Provenance: each value below was estimated by a machine-learned model emulating the named method, and none was calculated or measured. Some random noise has been added.

The table lists the estimated HSE06 complex binding energy (neutral defects, positive if bound) for antimony at the oxygen position adjacent to vanadium at the titanium position in anatase TiO2 as about 2.08 eV.
Going by estimated r2SCAN, the work of separation for an overlayer of Sr(111) on W-ended WC(0001) with 1 ML of Cl at the buried interface (remark: not checked against measurements) should be 1.8 J m-2.
The estimated HSE06 prediction for the binding energy (positive if they attract) (between neutral defects) of interstitial Al next to interstitial B in diamond-cubic Ge (Fd-3m) is 2.02 eV.
With the estimated r2SCAN functional, the best-site segregation energy (interface minus semiconductor interior) for a single Pt interstitial at an interface site in the a-Ta0.7Ga0.3O2.2/Si(001) stack (remark: an idealized interface; a learned potential made the glass) works out to about -1.34 eV.
If you need the segregation energy (negative when the best interface site is more stable than a site inside the semiconductor) for Ta at an interstitial site sitting between the Ta2Co (relaxed from COD 1524529) film and the Si(001) surface (remark: an idealized interface), estimated r2SCAN gives -2.2 eV.
Turning to the Ta(110)/corundum-structured Al2O3(11-20) stack with Cl at 9.8 atoms per nm² between the layers (remark: not checked against measurements), the estimated r2SCAN relaxed work of separation (impurity left on the energetically preferred surface) amounts to 0.20 J m-2.
Here the binding energy for neutral pair from neutral constituents (> 0 is attractive) for the cobalt–sodium complex (Co<sub>i</sub>–Na<sub>Ti</sub>) in tetragonal SrTiO<sub>3</sub> is given by estimated HSE06 as 4.3 eV.
We consider the defect in diamond-cubic Ge made by adding an interstitial Au atom to a cluster of one Mg substituted next to a vacancy, for which the estimated HSE06 trap binding energy (last interstitial only, all species neutral, positive if trapped) is about 3.6 eV.
The table lists the estimated HSE06 association energy for neutral pair from neutral constituents (energy released on pairing) for the tin-manganese pair (Sn_Ge–Mnᵢ) in zinc-blende Si₀.₅Ge₀.₅ (F4̄3m, ordered arrangement of the alloy atoms) as 0.5 eV.
Estimated HSE06 puts the binding energy (positive if they attract) (between neutral defects) for an As–Au defect pair (As_O–Au_i) in quartz-type GeO2 at 0.9 eV.
Modelling a film of Ag(001) on MoSi2(001) with 9.8 atoms of O per square nanometre at the interface (remark: not checked against measurements) with estimated r2SCAN, one finds that the separation energy per unit area (after relaxation, impurity kept on the side that minimizes the energy) is 0.6 J m-2.
The short answer is that the estimated HSE06 complex binding energy (energy released on pairing) for neutral pair from neutral constituents for interstitial Cl next to interstitial Mo in cubic Y2O3 (Ia-3) is 4.2 eV.
Method: estimated HSE06; property: binding energy E$_{b}$ (energy cost of separating the pair) for neutral defects; structure: the Zr$_\text{B}$–P$_\text{N}$ pair in h-boron nitride (P6$_{3}$/mmc); value: about 1.4 eV.
The estimated HSE06 prediction for the association energy (neutral defects, energy cost of separating the pair) of the complex formed by cobalt in an interstitial position and an arsenic atom occupying an oxygen lattice site (Co<sub>i</sub>–As<sub>O</sub>) in alpha-alumina is 5.47 eV.
With estimated r2SCAN, the solute segregation energy (energy with the dopant at its preferred interface site less that with it in the semiconductor) for one Cu atom in an interstitial position at the interface of TiAl on SiGe(001) (remark: an idealized interface) is about -2.47 eV.
For Au(001) on baddeleyite-structured HfO2(-111) with 5.7e14 O atoms per square centimetre where the two meet (remark: this method failed a lab check: a work of adhesion's change between two substrates), estimated r²SCAN+rVV10 gives the work of separation (relaxed separated slabs minus the joined interface, per unit area, with the impurity on its preferred side) as 1.0 J m-2.
The estimated HSE06 data give the E_bind for neutral defects (energy cost of separating the pair) for Sn on Si's site next to interstitial Zr in HfSiO4 (I41/amd) as 2.7 eV.
Using estimated r2SCAN, we find that the bulk-to-interface segregation energy for a single Al interstitial where YPb2 meets Si(111) (remark: an idealized interface) is -2.2 eV.
